CdNaRbO₂ [Fmm2], (010) face, from the bulk band edges
functional: ML-HSE
ionization potential (IP): 4.01 eV

PbSnTe2 [R-3m], (01-18) surface, from the bulk band edges
functional: ML-HSE
ionization potential (IP): 4.37 eV

NbCrGaO₆ [P4₂nm], (100) face, from the bulk band edges
functional: ML-HSE
ionization potential (IP): 8.18 eV

AlNa₂F₅ [Pnma], (001) face, from the bulk band edges
functional: ML-HSE
ionization potential (IP): 8.98 eV

argyrodite Cu₇PS₆ [P2₁3], (210) face, from the bulk band edges
functional: ML-HSE
ionization potential (IP): 6.09 eV

CdMgCaAs₂ [P3m1], (101̄2) face, from the bulk band edges
functional: ML-r²SCAN+rVV10
ionization potential (IP): 4.08 eV

YTlS₂ [P1], (11̄2) face, from the bulk band edges
functional: ML-r²SCAN+rVV10
ionization potential (IP): 4.90 eV

InLaBa₃S₆ [R3̄c], (101̄1) face, from the bulk band edges
functional: ML-r²SCAN
ionization potential (IP): 5.40 eV